Estimates from a network trained on simulations for possibly hypothetical materials (not calculations).

BaSrTi2O6 (100) [I4mm] [perovskite (110)] with a ZnSiAs2 (110) [I-42d] overlayer was studied in ML-r2SCAN+rVV10 (remark: this method failed a lab check), where its W_sep equals 1.33 J m⁻². BiScO3 (010) [Cc] with a MgIn2S4 (100) [Fd-3m] overlayer was studied in ML-r2SCAN+rVV10 (remark: this method failed a lab check), where its W_sep equals 1.21 J m⁻². Within ML-r2SCAN+rVV10, I41/amd YSi2(103) on P63/mmc MoSe2(0001) (remark: this method failed a lab check) is found to have a W_sep of 0.41 J m⁻². SrSiO3 (11-1) [C2/c] with a TeO2 (101) [P4_12_12] overlayer was studied in ML-r2SCAN+rVV10 (remark: this method failed a lab check), where its W_sep equals 0.75 J m⁻². Within ML-r2SCAN+rVV10, Sr2NI (10-14) [R-3m] with a NiGe (011) [Pnma] overlayer (remark: this method failed a lab check) is found to have a W_sep of 1.17 J m⁻². AlInP2 (100) [P-4m2] [zincblende (110)] with a Bi2Al4O9 (010) [Pbam] overlayer was studied in ML-r2SCAN+rVV10 (remark: this method failed a lab check), where its W_sep equals 0.73 J m⁻². Within ML-r2SCAN+rVV10, La2Zr2O7 (110) [Fd-3m] with a CaZrO3 (010) [Pnma] overlayer (remark: this method failed a lab check) is found to have a W_sep of 1.43 J m⁻². InP (110) [F-43m] with a GaF3 (01-12) [R-3c] overlayer was studied in ML-r2SCAN+rVV10 (remark: this method failed a lab check), where its W_sep equals 0.77 J m⁻². BaTe (100) [Fm-3m] with a ScAl3 (110) [Pm-3m] overlayer was studied in ML-r2SCAN+rVV10 (remark: this method failed a lab check), where its W_sep equals 0.80 J m⁻². Within ML-r2SCAN+rVV10, Fm-3m Rb2O(111) on R-3m GeSb2Te4(0001) (remark: this method failed a lab check) is found to have a W_sep of 0.35 J m⁻². HgCdO2 (11-1) [C2/m] with a BaO (100) [Fm-3m] overlayer was studied in ML-r2SCAN+rVV10 (remark: this method failed a lab check), where its W_sep equals 0.63 J m⁻². Cmcm YSi(010) on Pn-3m SiC2N4(100) was studied in ML-r2SCAN+rVV10 (remark: this method failed a lab check), where its W_sep equals 1.57 J m⁻². GdTaO4 (010) [P2/c] with a BaTiO3 (010) [Amm2] overlayer, coincidence cell 2 was studied in ML-r2SCAN+rVV10 (remark: this method failed a lab check), where its W_sep equals 1.28 J m⁻². Within ML-r2SCAN+rVV10, SrAl4O7 (100) [C2/c] with a Mo3Al2C (110) [P4_132] overlayer (remark: this method failed a lab check) is found to have a W_sep of 1.48 J m⁻². Within ML-r2SCAN+rVV10, MgF2 (100) [P4_2/mnm] with a ZnGeN2 (010) [Pna2_1] overlayer (remark: this method failed a lab check) is found to have a W_sep of 1.29 J m⁻². Within ML-r2SCAN+rVV10, GaSb (100) [F-43m] with a SrAs (10-10) [P-62m] overlayer (remark: this method failed a lab check) is found to have a W_sep of 1.28 J m⁻². Within ML-r2SCAN+rVV10, PtS (101) [P4_2/mmc] with a SrBiO3 (010) [P2_1/c] overlayer (remark: this method failed a lab check) is found to have a W_sep of 1.43 J m⁻². C (0001) [P6_3/mmc] with a Mg3Sb2 (10-11) [P-3m1] overlayer was studied in ML-r2SCAN+rVV10 (remark: this method failed a lab check), where its W_sep equals 0.31 J m⁻². Within ML-r2SCAN+rVV10, Ccce AuSn4(010) on Pm-3m LaZn(110) (remark: this method failed a lab check) is found to have a W_sep of 1.90 J m⁻². NbBO4 (110) [I4_1/amd] with a CrO2 (101) [P4_2/mnm] overlayer was studied in ML-r2SCAN+rVV10 (remark: this method failed a lab check), where its W_sep equals 2.23 J m⁻². Na2O (111) [Fm-3m] with an In2Ge2O7 (010) [C2/m] overlayer was studied in ML-r2SCAN+rVV10 (remark: this method failed a lab check), where its W_sep equals 1.48 J m⁻². Bi2Se3 (0001) [R-3m] with a TaO2 (100) [P4_2/mnm] overlayer was studied in ML-r2SCAN+rVV10 (remark: this method failed a lab check), where its W_sep equals 0.28 J m⁻². Ru (10-11) [P6_3/mmc] with an Au (111) [Fm-3m] overlayer, coincidence cell 4 was studied in ML-r2SCAN+rVV10 (remark: this method failed a lab check), where its W_sep equals 3.52 J m⁻². Fd-3m PrMg2(111) on Ia-3 Sc2O3(100) was studied in ML-r2SCAN+rVV10 (remark: this method failed a lab check), where its W_sep equals 1.77 J m⁻². Within ML-r2SCAN+rVV10, Pnma MoO3(100) on P42/mnm MoO2(100) (remark: this method failed a lab check) is found to have a W_sep of 0.34 J m⁻². Zn3Mo2O9 (001) [P2_1/m] with a C (111) [Fd-3m] overlayer was studied in ML-r2SCAN+rVV10 (remark: this method failed a lab check), where its W_sep equals 1.97 J m⁻². P63/m Nb3Se4(11-20) on F-43m NbFeSb(110) was studied in ML-r2SCAN+rVV10 (remark: this method failed a lab check), where its W_sep equals 1.65 J m⁻². Within ML-r2SCAN+rVV10, CuSe2 (010) [Pnnm] with a ZrB2 (10-11) [P6/mmm] overlayer (remark: this method failed a lab check) is found to have a W_sep of 2.20 J m⁻². Within ML-r2SCAN+rVV10, Ru (0001) [P6_3/mmc] with a FeCo (110) [Pm-3m] overlayer (remark: this method failed a lab check) is found to have a W_sep of 5.36 J m⁻². CuInSe2 (110) [I-42d] with a LaRhO3 (001) [Pnma] overlayer was studied in ML-r2SCAN+rVV10 (remark: this method failed a lab check), where its W_sep equals 1.47 J m⁻². CoSi2 (110) [Fm-3m] with a Nb3Te (110) [Pm-3n] overlayer was studied in ML-r2SCAN+rVV10 (remark: this method failed a lab check), where its W_sep equals 4.58 J m⁻². CuAlS2 (101) [I-42d] with a BeO (10-10) [P6_3mc] overlayer was studied in ML-r2SCAN+rVV10 (remark: this method failed a lab check), where its W_sep equals 0.68 J m⁻².